None of the values below was calculated or measured; each is a machine-learned estimate of what the named method would yield. Some random noise has been added.

System: Pt3Sn(111)/V-ended aluminium diboride-type VB2(0001) with N at a coverage of 0.56 ML between film and substrate (remark: not checked against measurements); functional: surrogate r2SCAN; interfacial work of separation: 1.5 J/m2.
Surrogate r2SCAN | the TiN(001)-on-Al-ended Ti2AlC(0001) (211 MAX structure) interface carrying S at an areal density of 11.4 nm^-2 (remark: not checked against measurements) | relaxed separation work (lower of the values for leaving the impurity on the film or on the substrate) | 0.9 J/m²
When Al at a site normally held by Ge located at the Ge(110)/Re boundary (remark: an idealized interface) is treated with surrogate r2SCAN, the interfacial segregation energy (energy at the preferred interface site, taking the semiconductor interior as zero) is -0.78 eV.
Estimated binding energy (energy released when two neutral defects form a neutral pair) for a single Mn atom replacing In directly beside the Te_As substitutional defect in InGaAs2 (surrogate HSE06): about 0.06 eV.
Property: work of separation after relaxation; system: the interface between Pt(111) and MgO(110) (rock salt structure) containing Mn at an areal density of 10.3 nm^-2 (remark: this method failed a lab check: a work of adhesion's change between two substrates); surrogate r2SCAN+rVV10 value: about 2.93 J/m2.
For In(101) deposited over F at 0.83 monolayer coverage on tungsten carbide-type TaN(10-10) (remark: not checked against measurements), we find the surrogate r2SCAN relaxed separation work (lower of the values for leaving the impurity on the film or on the substrate) to be about 0.4 J/m2.
The surrogate HSE06 result for the association energy (energy released on pairing, with all species neutral) of one F atom in place of a host Se atom in the first coordination shell of the Ti_i defect in WSe2 (P63/mmc) is about 2.2 eV.
Applied to Pd on the N sublattice with one Hf atom in place of a host N atom as its nearest neighbour in orthorhombic Si2N2O, surrogate HSE06 gives the association energy (energy released on pairing, with all species neutral) as about 0.5 eV.
Here the interfacial work of separation for Bi(0001) on LaScO3(010) (orthorhombic perovskite structure) with Zr at a dose of 9.9e14 cm^-2 trapped beneath the film (remark: this method failed a lab check: a work of adhesion's change between two substrates) is given by surrogate r2SCAN+rVV10 as about 2.1 J/m².
Based on surrogate HSE06, the pair binding energy (energy of the isolated neutral defects minus that of the neutral pair) for F occupying one O site paired with an extra Na atom between lattice sites at nearest-neighbour distance in quartz-type GeO2 is estimated at 0.4 eV.
Based on surrogate r2SCAN+rVV10, the interfacial work of separation for the interface between Ru(0001) and rock salt-type MgO(110) containing an amount of Cl equivalent to 0.15 ML (remark: this method failed a lab check: a work of adhesion's change between two substrates) is estimated at 0.6 J/m².
Based on surrogate r2SCAN, the segregation energy (final minus initial energy as the dopant leaves the semiconductor interior for the best interface site) for an interface between amorphous Al0.7Ca0.3O1.35 and SiGe3(001) containing Mn at an interstitial site (remark: an idealized interface; a learned potential made the glass) is estimated at -0.4 eV.
For a pair of adjacent defects in GaP comprising Y occupying one Ga site and vanadium occupying one Ga site, surrogate HSE06 gives the defect binding energy (pair and separate parts all uncharged, positive means bound) as 0.5 eV.
Within the surrogate HSE06 approximation, the neutral-state binding energy for the nearest-neighbour configuration of one Cu atom in an interstitial position and a single H atom replacing Si in SiGe (F-43m) takes the value 2.7 eV.
Density functional theory with surrogate HSE06 puts the neutral-interstitial binding energy for a single Zn interstitial added to the vacancy-dopant cluster TeV in silicon at 4.56 eV.
The surrogate r2SCAN prediction for the relaxed separation energy per unit area of an overlayer of Li(110) on Nb-ended aluminium diboride-type NbB2(0001) with a sheet density of 3.6e14 O atoms per cm² at the buried interface (remark: not checked against measurements) is 2.1 J/m2.
Surrogate r2SCAN+rVV10 puts the film-substrate work of separation (including relaxation, with the impurity remaining on the surface where it is more stable) for the Ru(0001)-on-B-ended aluminium diboride-type ZrB2(0001) interface carrying 11.5 Mn atoms per square nanometre (remark: this method has passed no lab check, and failed one on pairs that react) at 5.6 J/m2.
